Machine-learning estimates:

## amorphous Hf47Co37Al16 oxynitride with 43% N
ML-r²SCAN results
remark: a learned potential made the glass
static relative permittivity ε_r: 19.6